Machine-learning estimates, not calculations

BN (space group F-43m), nearest-neighbour configuration of N at a site normally held by B and the Cu interstitial by ML-predicted HSE06 (remark: shallow levels aren't counted) => position of the 0/-1 level above the VBM 4.33 eV
diamond, substitutional Bi on the C site immediately neighbouring one S atom in place of a host C atom by surrogate HSE06 => binding energy of the -2 complex 2.6 eV
Au (space group Fm-3m), In migration by the vacancy mechanism, fcc, on Au's site, paired with a vacancy of Au by ML-r2SCAN => diffusion barrier 0.86 eV
zinc-blende InP, gallium at a phosphorus site paired with a selenium atom occupying a phosphorus site by ML-estimated HSE06 (remark: shallow levels aren't counted) => position of the +1/0 level above the VBM 0.6 eV